Eu2Os5Ge4 [Fmmm]
functional: ML-r2SCAN
plasmonic quality −ε1/ε2 at 633 nm: 0.0

NiFeCd₂ [I4/mmm]
functional: ML-r2SCAN
plasmonic quality −ε1/ε2 at 633 nm: 0.2

CaAg₂GaAl [P4/nmm]
functional: ML-r2SCAN
plasmonic quality −ε1/ε2 at 633 nm: 1.6

Mn4Pd5Zn [P4/mmm]
functional: ML-r2SCAN
plasmonic quality −ε1/ε2 at 633 nm: 0.1

La2Rh4GeSb3 [P-4m2]
functional: ML-r2SCAN
plasmonic quality −ε1/ε2 at 633 nm: 0.0

ZnSc₆Ni₅ [C2/m]
functional: ML-r2SCAN
plasmonic quality −ε1/ε2 at 633 nm: 0.1

CaAu₄Sn₅ [Immm]
functional: ML-r2SCAN
plasmonic quality −ε1/ε2 at 633 nm: 0.5

Pt5InAl4 [P4/mmm]
functional: ML-r2SCAN
plasmonic quality −ε1/ε2 at 633 nm: 0.4

RuOs₂Ir [Amm2]
functional: ML-r2SCAN
plasmonic quality −ε1/ε2 at 633 nm: 0.0

AgAu₆ [R3̄]
functional: ML-r2SCAN
plasmonic quality −ε1/ε2 at 633 nm: 4.3

ZnCoPd4Au4 [P4]
functional: ML-r2SCAN
plasmonic quality −ε1/ε2 at 633 nm: 0.5

Sc₃MoAg₂ [Pmc2₁]
functional: ML-r2SCAN
plasmonic quality −ε1/ε2 at 633 nm: 0.1

Sc3Ir2Fe3 [P-62m]
functional: ML-r2SCAN
plasmonic quality −ε1/ε2 at 633 nm: 0.2

Mg2ScV3F [P4/mmm]
functional: ML-r2SCAN
plasmonic quality −ε1/ε2 at 633 nm: 0.0

Ce4PaS10 [I4/m]
functional: ML-r2SCAN
plasmonic quality −ε1/ε2 at 633 nm: 0.0

BaMn2Ga9 [P6/mmm]
functional: ML-r2SCAN
plasmonic quality −ε1/ε2 at 633 nm: 0.1

LaMg₂Ag₄ [I4/mcm]
functional: ML-r2SCAN
plasmonic quality −ε1/ε2 at 633 nm: 0.6

CaAg₂Ga₆ [Immm]
functional: ML-r2SCAN
plasmonic quality −ε1/ε2 at 633 nm: 0.1

Y₃₆FeCo₁₈Pt₂Rh₅Pb₃ [Im3̄]
functional: ML-r2SCAN
plasmonic quality −ε1/ε2 at 633 nm: 0.0

Sr₃Mn₂Ga₄Ir₂Rh₅ [C2/m]
functional: ML-r2SCAN
plasmonic quality −ε1/ε2 at 633 nm: 0.1

LaAgAuTm [F-43m]
functional: ML-r2SCAN
plasmonic quality −ε1/ε2 at 633 nm: 0.4

CaHfNbIr2 [I-4m2]
functional: ML-r2SCAN
plasmonic quality −ε1/ε2 at 633 nm: 0.0

Ga5Ir2Cd [I4/mcm]
functional: ML-r2SCAN
plasmonic quality −ε1/ε2 at 633 nm: 0.0

BaAu₁₀N [Pmmm]
functional: ML-r2SCAN
plasmonic quality −ε1/ε2 at 633 nm: 0.3